A fitted model's guesses for known or invented materials (not first-principles results).

Q: What does ML-DFT (r2SCAN) give for Si₀.₇Ti₀.₂₅Sc₀.₀₅O₁.₀₉₃N₀.₅₈₈ glass (remark: a learned potential made the glass)?
A: The E_form is -2.2 eV/atom.

Task: estimate the ML-DFT (r2SCAN) result for a (110)-oriented surface of MoZr₅ (No. 12).
Answer: workfunction 3.4 eV

Task: estimate the ML-PBEsol + SOC result for In4Sb3N (P-43m).
Answer: bulk resistivity at room temperature 74 μΩ·cm

Task: estimate the ML-DFT (r2SCAN) result for MoCu₃O₃ (No. 99).
Answer: predicted bandgap 0.0 eV

Task: estimate the ML-DFT (r2SCAN) result for Sc4Ru4Te (P4/nmm).
Answer: ΔE_f -0.6 eV/atom

Task: estimate the ML-DFT (r2SCAN) result for the (13-3) surface of HfSc2N3 (C2/c).
Answer: E_surf 1.5 J/m²

Q: What does ML-r²SCAN with hybrid band edges give for the a-Zr₀.₆Y₀.₄O₁.₈/4H-SiC heterojunction (remark: a learned potential made the glass; this method failed a lab check)?
A: The conduction-band offset ΔE_c (barrier for electrons) is 0.3 eV.

Task: estimate the ML-DFT (r2SCAN) result for a dimolybdenum carbide/Cd₂SeTe(110) Schottky contact.
Answer: specific interfacial energy 1.7 J/m²

Task: estimate the ML-r²SCAN with HSE06 band edges result for a substitutional vanadium dopant in Si (No. 63) (remark: further charges may be stable).
Answer: donor level (1+/0) above E_v 0.2 eV

Q: What does ML-r²SCAN+rVV10 with HSE06 band edges give for molybdenum diselenide monolayer supported on platinum(100) (remark: this method failed a lab check)?
A: The electron Schottky barrier is 1.0 eV.

Task: estimate the ML-DFT (r2SCAN) result for MgPt₃ (No. 194).
Answer: plasma frequency 4.7 eV

Task: estimate the ML-hybrid DFT (HSE06) result for WRaNF₅ (No. 8).
Answer: static relative permittivity 8

Task: estimate the ML-hybrid DFT (HSE06) result for Sr2IrMoN6 (I4/m).
Answer: predicted bandgap 0.0 eV

Task: estimate the ML-r²SCAN+rVV10 result for cubic silicon(111)/monoclinic ScAl₃N₄(010) [wurtzite (11-20)], lattice match 2 (remark: this method failed a lab check).
Answer: work of separation W_sep 2.2 J/m²

Q: What does ML-r²SCAN+rVV10 give for orthorhombic titanium monosilicide (210)/cubic barium stannate (110), lattice match 2 (remark: this method failed a lab check)?
A: The work of separation W_sep is 2.0 J/m².

Q: What does ML-DFT (r2SCAN) give for a (001)-oriented surface of Ge₂Si (No. 51) (from the bulk band edges)?
A: The ionisation energy is 4.7 eV.